Estimated by a model fitted to DFT

1. diamond cubic Si (space group Fd-3m), nearest-neighbor pair of a Na_i interstitial and a Cl interstitial: estimated HSE06 equilibrium binding energy at the conduction band's bottom 0.6 eV
2. θ-Al2O3, Ta_Al-Te_O pair: ML-predicted HSE06 binding energy of the pair in charge state +4 -1.09 eV
3. rutile SnO2, 1NN complex of an extra Mn atom between lattice sites with a single Sb atom replacing Sn: ML-estimated HSE06 binding energy (Fermi level at mid-gap) -0.77 eV
4. bixbyite Y2O3, Sc substituting for Y beside a Cl_O substitution: ML-estimated HSE06 binding energy of the complex formed via Cl_O(+1) + Sc_Y(+1) → Cl_O–Sc_Y(+2) 0.36 eV
5. diamond (C), Ag atom occupying a C site next to substitutional Al on the C sublattice: surrogate HSE06 binding energy (positive if they attract) (Ag_C(+1) + Al_C(+1) → Ag_C–Al_C(+2)) 5.03 eV
6. β-Ga2O3, As on O's site next to Li on Ga's site: surrogate HSE06 binding energy (positive if they attract) (between neutral defects) 3.7 eV
7. 4H-SiC, substitutional Y on the C site in the first coordination shell of a single As atom replacing Si: surrogate HSE06 reaction energy gain for As_Si(+1) + Y_C(+2) → As_Si–Y_C(+3) -0.15 eV
8. periclase (MgO), Sr on Mg's site next to interstitial K: ML-estimated HSE06 binding energy (positive if they attract) (Sr_Mg(0) + K_i(+1) → Sr_Mg–K_i(+1)) 0.02 eV
9. zinc-blende GaSb (space group F-43m), complex of B in place of one Ga atom and Mg at a Ga site: ML-estimated HSE06 binding energy (positive if they attract) (between neutral defects) 0.08 eV
10. wurtzite AlN (space group P63mc), antimony on the aluminum site beside a Mn_Al substitution: surrogate HSE06 binding energy (positive if they attract) (between neutral defects) 2.14 eV
11. zinc-blende InP, empty In lattice site directly beside a single Mn atom replacing In: estimated HSE06 binding energy (positive if they attract) (Mn_In(+1) + v_In(0) → Mn_In–v_In(+1)) 0.35 eV
12. wurtzite ZnO, interstitial Zn beside Sc in place of one Zn atom: ML-HSE06 defect-pair binding energy for Sc_Zn(+1) + Zn_i(+2) + 2 e⁻ → Sc_Zn–Zn_i(+1) -0.26 eV